- Ir(111)–SrO-terminated SrTiO3(001) (cubic perovskite type) interface: ML-r2SCAN+rVV10 with HSE06 band edges n-type Schottky barrier height 1.84 eV
- Si0.5Ge0.375Sn0.125/AlAs0.5625P0.4375 interface grown on GaAs(001): ML-HSE06+SOC (remark: this method failed a lab check) conduction band offset Ec(AlAs0.5625P0.4375) − Ec(Si0.5Ge0.375Sn0.125) -0.11 eV
- ZrCr2/Ge(100) metal-semiconductor junction: ML-r2SCAN with HSE06 band edges (remark: this method failed a lab check) n-type Schottky barrier height 0.45 eV
- rock-salt HoS(100)/cubic PbTe(100) interface: ML-r2SCAN+rVV10 with HSE06 band edges (remark: this method failed a lab check; 4f levels left out) n-type Schottky barrier height -0.72 eV